Approximate values: calculated results with some random noise added.

Result for Mo on W's site next to a vacancy of S in 2H-WS2 (P63/mmc), approximate r2SCAN level, lowest energy found at a separation of 5.06 Å relative to the nearest-neighbor pair (charge state 0): about -0.07 eV.
The entry for Eu on AlN(10-10) (remark: this method failed its lab check) records the approximate r²SCAN with HSE06 band edges φBp as 2.9 eV.
Modelling TiSi on Si(001), with segregated P (remark: this method failed its lab check) with approximate r²SCAN with HSE06 band edges, one finds that the φBn is about 0.23 eV.
We report the approximate r²SCAN+rVV10 with HSE06 band edges valence-band offset (Y2SiO5 minus Sr2Si) for monoclinic Y2SiO5 (11-1) grown on orthorhombic Sr2Si (010) as about -4.84 eV.
The approximate r2SCAN prediction for the upper bound on the 3D migration barrier of gallium-vacancy-assisted migration of gallium-site calcium in β-Ga2O3 (C2/m, q = -4) (remark: The guest and the vacancy have formal charges of one sign, so they may repel, and be kept together only by the definition; In r2SCAN a form with the empty site further from the guest, or the host further rearranged, lies up to 0.5 eV below the lowest compact form; The r2SCAN search in 90 sites also met a path whose top is at only about 1.8 eV) is 2.6 eV.
Applied to chlorine incorporated on the oxygen sublattice neighboring scandium incorporated on the zirconium sublattice in monoclinic ZrO2, approximate HSE06 gives the binding energy for Fermi level at the conduction band minimum (positive means attraction) as 0.5 eV.
At the approximate HSE06 level, the interface segregation energy E_seg with respect to bulk Ge for Al in place of Ge or Si at the interface of Ge on Si(110) (1.59×10¹⁴ per cm²) is 0.1 eV.
In approximate HSE06 + spin-orbit coupling, the valence-band offset (In0.875Al0.125P0.625Sb0.375 minus AlSb) associated with the In0.875Al0.125P0.625Sb0.375/AlSb heterojunction on GaSb(001) is -0.04 eV.
Property: Em (3D); system: Cu migration by the interstitial mechanism in SrTiO3 (I4/mcm, tetragonal, charge +2, unpaired electrons: 1); approximate HSE06 value: 2.0 eV.
We report the approximate r²SCAN+rVV10 work of separation W_sep for W (110)/Ta-terminated Ta2AlC (0001) as 6.4 J/m2.
With approximate r2SCAN, the Em (3D) for hydrogen hopping between interstitial positions in CdTe (q = -1) is 0.40 eV.
For Te migration by the vacancy mechanism in C (Fd-3m, diamond-cubic, on C's site, paired with a vacancy of C, charge 0) (remark: r2SCAN's barrier changed by -0.51 eV from the smaller supercell to the larger, so it may not be converged in the cell's size), approximate HSE06 gives the Em (3D) as about 10.93 eV.
The approximate HSE06 number for the transition level ε(2−/3−) measured from the VBM of phosphorus incorporated on the silicon sublattice neighboring titanium incorporated on the silicon sublattice in β-Si3N4 (remark: some electrons of P_Si–Ti_Si(-3) may be the host's own) is about 5.65 eV.
